The following values are all machine-learning estimates of the named functional's results, rather than calculations or measurements. Some random noise has been added.

With the ML-r2SCAN functional, the relaxed film-substrate work of separation for the interface between Cu(111) and Mo2N(001) (anti-anatase structure) containing 5.5e14 atoms/cm² of S (remark: not checked against measurements) works out to about 0.6 J/m2.
This section concerns Ru(0001) deposited over 4.8e14 atoms/cm² of C on ε-TaN-type TaN(11-20) (remark: this method has passed no lab check, and failed one on pairs that react), whose relaxed separation work in ML-r2SCAN+rVV10 is 2.1 J/m2.
With the ML-HSE06 functional, the complex binding energy (sum of the two neutral formation energies minus that of the neutral pair) for the first-neighbour pair formed by substitutional P on the Si site and C occupying one Si site in SiGe (F-43m) works out to 0.24 eV.
Applied to a film of In(101) on Al-ended AlB2(0001) (aluminium diboride structure) with F at a dose of 7.2e14 cm^-2 at the interface (remark: not checked against measurements), ML-r2SCAN gives the relaxed work of separation (cost per unit area of detaching the film, with the impurity on the more favourable face) as 0.39 J/m2.
Entry for Te substituting for Si at an interface site in the ScRu/Si(001) stack (remark: an idealized interface): ML-r2SCAN energy of segregation (dopant at the optimal interface site minus dopant in the semiconductor) = about -1.7 eV.
Note that the ML-r2SCAN+rVV10 relaxed separation work for Ru(0001) on Si-ended X1 oxyorthosilicate-type La2SiO5(010) with 8.1 O atoms per square nanometre trapped beneath the film (remark: this method failed a lab check: a work of adhesion's change between two substrates) is about 0.8 J/m².
Evaluating the neutral binding energy (referenced to the two isolated neutral defects, positive if pairing is favoured) for the nearest-neighbour configuration of a vacancy on the N sublattice and an interstitial Hf atom in bulk hexagonal BN with ML-HSE06 gives 3.36 eV.
Evaluating the work of separation (relaxed separated slabs minus the joined interface, per unit area, with the impurity on its preferred side) for an interface holding Cl at an areal density of 7.3 nm^-2 between Bi(0001) and fluorite-type NiSi2(110) (remark: this method has passed no lab check, and failed one on pairs that react) with ML-r2SCAN+rVV10 gives 0.5 J/m².
For reference, the ML-HSE06 pair stabilization energy (energy saved by combining two neutral defects into a neutral complex) for SnO (P4/nmm) containing Ti on the Sn sublattice and one Ag atom in an interstitial position as nearest neighbours is 0.86 eV.
System: the first-neighbour pair formed by the Nb interstitial and the vanadium interstitial in SiGe (F-43m); functional: ML-HSE06; pair binding strength (energy by which the neutral pair lies below its separate neutral constituents): 0.4 eV.
The pair binding strength (energy by which the neutral pair lies below its separate neutral constituents) that ML-HSE06 assigns to Ta substituting for Zn adjacent to B occupying one Zn site in ZnO is 0.5 eV.
If ML-r2SCAN is used for an overlayer of Pt3Sn(111) on O-ended delafossite-type PdCoO2(0001) with an amount of Al equivalent to 2/3 ML at the buried interface (remark: not checked against measurements), the resulting interfacial work of separation (both surfaces relaxed, impurity retained by the one that binds it more strongly) is about 3.8 J/m2.
Here the impurity-modified work of separation for Al(111) on SrF2(110) (fluorite structure) with 1.1e15 atoms/cm² of F between them (remark: not checked against measurements) is given by ML-r2SCAN as 1.0 J/m2.
When an adsorbed Co atom and an extra Ti atom on the monolayer on neighbouring sites in monolayer WSe2 is treated with ML-HSE06, the pair stabilization energy (energy saved by combining two neutral defects into a neutral complex) is about 2.2 eV.
For a single Ta interstitial at the interface of Mo on Si(001) (remark: an idealized interface), we find the ML-r2SCAN segregation energy (negative when the best interface site is more stable than a site inside the semiconductor) to be about -2.5 eV.
Estimated relaxed separation work for the Ag(111)/rutile-type GeO2(101) boundary decorated with 14.1 N atoms per square nanometre (remark: this method failed a lab check: a work of adhesion's change between two substrates) (ML-r2SCAN+rVV10): about 0.2 J/m2.
The ML-HSE06 neutral-state binding energy for one Cu atom in an interstitial position as a nearest neighbour of one Co atom in an interstitial position in Si is 0.7 eV.
In the ML-HSE06 description of a single Zn interstitial as a nearest neighbour of the Ti_Ge substitutional defect in Ge (Fd-3m), the pair dissociation energy (energy needed to split the neutral pair into isolated neutral defects) is about 1.11 eV.
